Surrogate-model predictions

Formula	Theory	Remark	Result
Au (001) on ZrO2 (111) (baddeleyite structure)	ML-predicted r²SCAN+rVV10	this method failed a lab check: a work of adhesion's change between two substrates	interfacial cleavage energy 0.73 J/m^2
monoclinic Ga4GeO8 (001) deposited on orthorhombic Ca2Si (001)	ML-predicted r²SCAN+rVV10	-	work of separation (WoS) 1.71 J/m^2
Pm-3m KZnF3(110) on P21/c Ba3As14(010)	ML-predicted r²SCAN+rVV10	-	work of separation (WoS) 0.68 J/m^2
cubic AuZn (100) deposited on monoclinic TaON (11-1)	ML-predicted r²SCAN+rVV10	this method failed a lab check: work of separation	work of separation (WoS) 1.52 J/m^2
tetragonal NbAs (001) deposited on cubic LuMg (111)	ML-predicted r²SCAN+rVV10	-	work of separation (WoS) 3.39 J/m^2
Be (0001) on Zr-terminated Zr2SnC (0001) (211 MAX structure)	ML-predicted r²SCAN+rVV10	this method has passed no lab check, and failed one on pairs that react	interfacial cleavage energy 3.84 J/m^2
Fddd TiSi2(010) on Pm-3m TaIr3(111)	ML-predicted r²SCAN+rVV10	-	work of separation (WoS) 4.47 J/m^2
tetragonal TaTe4 (110) deposited on tetragonal Si3Ge (112) [diamond structure (110)]	ML-predicted r²SCAN+rVV10	this method failed a lab check: work of separation	work of separation (WoS) 1.1 J/m^2
cubic BaSnO3 (110) deposited on tetragonal InGaAs2 (100) [zincblende (110)]	ML-predicted r²SCAN+rVV10	-	work of separation (WoS) 1.39 J/m^2
rhombohedral Sr3P2O8 (0001) deposited on hexagonal BeO (0001)A	ML-predicted r²SCAN+rVV10	-	work of separation (WoS) 2.29 J/m^2
orthorhombic NiB (111) deposited on rhombohedral SmSI (0001)	ML-predicted r²SCAN+rVV10	this method failed a lab check: work of separation	work of separation (WoS) 0.27 J/m^2
Ag (111) on Na2O (110) (antifluorite structure)	ML-predicted r²SCAN+rVV10	this method failed a lab check: a work of adhesion's change between two substrates	interfacial cleavage energy 0.83 J/m^2
orthorhombic ZrPtGe (001) deposited on orthorhombic YCuS2 (001)	ML-predicted r²SCAN+rVV10	this method failed a lab check: work of separation	work of separation (WoS) 1.16 J/m^2
hexagonal Zr (0001) deposited on orthorhombic CoAsS (010)	ML-predicted r²SCAN+rVV10	this method failed a lab check: work of separation	work of separation (WoS) 3.46 J/m^2
monoclinic CoGe (100) deposited on hexagonal Co (10-10)	ML-predicted r²SCAN+rVV10	-	work of separation (WoS) 3.26 J/m^2
cubic HgPo (100) deposited on tetragonal HfO2 (101)	ML-predicted r²SCAN+rVV10	this method failed a lab check: work of separation	work of separation (WoS) 0.48 J/m^2
orthorhombic CaAg (001) deposited on orthorhombic Ag3Sn (001)	ML-predicted r²SCAN+rVV10	-	work of separation (WoS) 1.69 J/m^2
tetragonal NbRu (101) deposited on cubic Pd3Sn (110)	ML-predicted r²SCAN+rVV10	-	work of separation (WoS) 3.81 J/m^2
hexagonal PdTe (10-10) deposited on trigonal CaMg2N2 (10-11)	ML-predicted r²SCAN+rVV10	this method failed a lab check: work of separation	work of separation (WoS) 0.72 J/m^2
cubic K2SnCl6 (100) deposited on tetragonal RuIn3 (001)	ML-predicted r²SCAN+rVV10	-	work of separation (WoS) 0.43 J/m^2
tetragonal TiAl (101) deposited on cubic SrPd2 (110)	ML-predicted r²SCAN+rVV10	-	work of separation (WoS) 2.85 J/m^2
P4/mbm Nb3Si2(100) on P21/m Nb2Se3(10-1)	ML-predicted r²SCAN+rVV10	-	work of separation (WoS) 1.99 J/m^2
hexagonal Nb3S4 (10-10) deposited on cubic ScPt (110)	ML-predicted r²SCAN+rVV10	-	work of separation (WoS) 2.03 J/m^2
tetragonal Pt2Si (100) deposited on cubic K2SnCl6 (110)	ML-predicted r²SCAN+rVV10	this method failed a lab check: work of separation	work of separation (WoS) 0.39 J/m^2